Estimates, from a fitted model

For each compound: ML-estimated bulk modulus [GPa]; ML-estimated maximum zone-centre phonon frequency [cm⁻¹]; ML-estimated enthalpy of formation [eV/atom]
MgBrF: 39.6 461 -2.82
Hf2FeOs5Si2: 284 382 -0.55
K0.8Rb0.2F: 31.1 221 -2.93
Lu2Al4O9: 193 898 -3.62
CaSe0.06Te0.94: 41.5 185 -1.91
BaCe0.85Sc0.15O2.925: 111 617 -3.54
CaIF (P4/nmm): 24.2 345 -3.03
Co(BrO3)2: 23.9 926 -0.27
Gd1.84Sm0.16SO2: 115 480 -3.59
Ta0.2W0.8B (Cmcm): 343 688 -0.48
Co0.89Fe0.11Se: 71 287 -0.34
Cd2SiS4: 47.4 534 -0.82
Gd2F3: 69 376 -3.38
La3AsO7: 115 808 -3.22
Ba8Al8O23: 103 822 -3.27
Fe2W3O8: 154 778 -1.85
Nb0.94Ti0.06 (I4/mmm): 169 230 -0.02
CoScTlOF4: 61 657 -2.84
Ce0.95Nd0.05Si2Au2: 111 380 -0.61
Ba0.92Ni4Sb9.17Sn2.83: 78 215 -0.32
Fe0.9Ge0.1: 142 318 -0.05
CdFeSbF: 66 285 -0.93
YHf2Ru2: 132 226 -0.57
Mg(GeN)2: 92 667 -0.44